Values estimated by a neural network for known or invented materials

BaGa4Se7(110) slab (Pmn2_1) by ML-DFT (r2SCAN) => estimated surface bandgap E_g 1.9 eV
GdP5(11-1) slab (P2_1/m) by ML-DFT (r2SCAN) => estimated surface bandgap E_g 0.1 eV
Ba3Gd2WO9(10-14) slab (R-3m) by ML-r²SCAN+U => estimated surface bandgap E_g 2.7 eV
Sb2AsSe2(10-1) slab (C2/m) by ML-r²SCAN+rVV10 => estimated surface bandgap E_g 0.1 eV
Ra4TiO6(01-12) slab (R-3c) by ML-DFT (r2SCAN) => estimated surface bandgap E_g 2.0 eV
Na2Ag2PdPtCl12 (P21/c), (001) surface by ML-r²SCAN+rVV10 => estimated surface bandgap E_g 0.6 eV
Na2LiPaSe4 (P2/c), (121) surface by ML-r²SCAN+rVV10 => estimated surface bandgap E_g 1.5 eV
La2SnO5 (P21/c), (010) surface by ML-DFT (r2SCAN) => estimated surface bandgap E_g 3.2 eV